# Output of a DFT surrogate

formula, symmetry, method, E(lowest non-FM order) − E(FM) [meV per magnetic atom]
Zr3Be4Mo2, P-3m1, ML-r²SCAN, -2